README: all listed values are machine-learned estimates of what the stated method would give and should not be cited as calculations or measurements. Some random noise has been added.

ML-predicted HSE06 hybrid DFT predicts the interstitial trapping energy (energy before capture minus energy after, neutral charge states throughout) for interstitial N added to a monovacancy with four Sb substituted in its first shell in diamond cubic silicon to be 0.76 eV.
This section concerns substitutional Ca on the Si site paired with the B interstitial in zinc-blende Si₀.₅Ge₀.₅ (modeled as an ordered alloy), whose binding energy (positive if they attract) (between neutral defects) in ML-predicted HSE06 hybrid DFT is about 3.3 eV.
For reference, the ML-predicted HSE06 hybrid DFT binding energy (positive if they attract) (between neutral defects) for S on Si's site next to interstitial Na in diamond cubic Si (Fd-3m) is about 0.5 eV.
Question: For α-Ge containing a single Nb interstitial attached to the SeV complex, what is the incremental binding energy (separate cluster and interstitial minus the combined complex, all neutral) in ML-predicted HSE06 hybrid DFT? Answer: 2.75 eV.
For interstitial Au next to interstitial Hf in diamond cubic Si (Fd-3m), the binding energy Eb for neutral defects (> 0 is attractive) at the ML-predicted HSE06 hybrid DFT level of theory is about 1.8 eV.
The entry for the Cr$_{\mathrm{i}}$–Ru$_{\mathrm{Ge}}$ pair in zinc-blende Si$_{0.5}$Ge$_{0.5}$ (compositionally ordered alloy) records the ML-predicted HSE06 hybrid DFT binding energy (positive if they attract) (between neutral defects) as 1.61 eV.
Applied to a complex of As incorporated on the Ge sublattice and Ca incorporated on the Si sublattice in zinc-blende Si0.5Ge0.5 (F-43m, No. 216, ordered alloy), ML-predicted HSE06 hybrid DFT gives the binding energy (positive if they attract) (between neutral defects) as 1.8 eV.
Turning to a pair made of substitutional Co and substitutional Br in Si-I, the ML-predicted HSE06 hybrid DFT binding energy E_b (neutral defects, energy released on pairing) amounts to 2.1 eV.
For the (Ba_Ge + Sc_Ge) complex in zinc-blende Si0.5Ge0.5 (F-43m, No. 216, alloy in an ordered configuration), we find the ML-predicted HSE06 hybrid DFT association energy for neutral pair from neutral constituents (energy released on pairing) to be 2.1 eV.
This section concerns the Ga–Nb complex (Ga_{Si}–Nb_{i}) in zinc-blende SiGe (F-43m, No. 216, ordered alloy phase), whose complex binding energy (neutral pair from neutral constituents, > 0 is attractive) in ML-predicted HSE06 hybrid DFT is 1.44 eV.
For Ta on Ge's site next to interstitial Na in diamond-cubic Ge (Fd-3m), the binding energy Eb (neutral pair from neutral constituents, > 0 is attractive) at the ML-predicted HSE06 hybrid DFT level of theory is 0.5 eV.
Turning to interstitial Ag bound to the dopant-decorated vacancy ZnV in diamond-cubic germanium (remark: all defects neutral), the ML-predicted HSE06 hybrid DFT stepwise interstitial binding energy amounts to 3.3 eV.
For an extra F atom between lattice sites added to the dopant-decorated vacancy Be4V in diamond cubic Si, the trapping energy (energy released when the neutral cluster binds one more neutral interstitial) at the ML-predicted HSE06 hybrid DFT level of theory is 3.13 eV.
For the Pt_Ge–Cl_Ge pair in Ge, ML-predicted HSE06 hybrid DFT gives the association energy (> 0 is attractive) for neutral pair from neutral constituents as 1.2 eV.
At the ML-predicted HSE06 hybrid DFT level, the binding energy Eb (neutral pair from neutral constituents, > 0 is attractive) for the Cu-In pair (Cu(i)–In(Si)) in silicon is 1.4 eV.
